Surrogate-model predictions for known or invented materials (not first-principles results).

Calculations on the magnesium manganese vanadium oxide Mg$_2$MnVO$_4$ (Pmma) with ML-HSE06 yield a high-frequency relative permittivity of 3.95.
Calculations on Si$_\text{Sn}$ in tin oxide SnO$_2$ (P4$_2$/mnm) with ML-HSE06 (remark: further charges may be stable) yield a (0/+) level relative to the valence band maximum of 0.52 eV.